| crystal | functional | remark | mass density ρm [g/cm3] |
|---|---|---|---|
| Fe-Cr-B metallic glass (10 at.% Cr and 9 at.% B, balance Fe) | ML-DFT (r2SCAN) | a learned potential made the glass | 7.40 |
| amorphous B71H29 oxynitride with 15% N | ML-r2SCAN+rVV10 | a learned potential made the glass | 2.19 |
| amorphous barium niobium oxide (Ba0.78Nb0.22O1.33) | ML-r2SCAN+rVV10 | a learned potential made the glass | 5.30 |
| a-Se-Te-As-Sn (22 at.% Te, 10 at.% As and 7 at.% Sn, balance Se) | ML-r2SCAN+rVV10 | a learned potential made the glass | 4.82 |
| W-Pt-Si-Ni metallic glass (31 at.% Pt, 21 at.% Si and 6 at.% Ni, balance W) | ML-DFT (r2SCAN) | a learned potential made the glass | 15.96 |
| Mo-Ni-Fe metallic glass (19 at.% Ni and 7 at.% Fe, balance Mo) | ML-DFT (r2SCAN) | a learned potential made the glass | 9.78 |
| amorphous Co84K16 | ML-DFT (r2SCAN) | a learned potential made the glass | 6.34 |
| amorphous hafnium yttrium lanthanum oxide (Hf0.51Y0.31La0.18O1.755) | ML-r2SCAN+rVV10 | a learned potential made the glass | 7.54 |
| a-P-Se-B (36 at.% Se and 22 at.% B, balance P) | ML-r2SCAN+rVV10 | a learned potential made the glass | 3.31 |
| amorphous titanium boron niobium lanthanum oxide (Ti0.57B0.19Nb0.12La0.12O1.905) | ML-r2SCAN+rVV10 | a learned potential made the glass | 4.15 |
| amorphous Ta50Ba50 oxide | ML-r2SCAN+rVV10 | a learned potential made the glass | 6.57 |
| a-Si-Fe-Mo-Ta (23 at.% Fe, 20 at.% Mo and 7 at.% Ta, balance Si) | ML-DFT (r2SCAN) | a learned potential made the glass | 7.35 |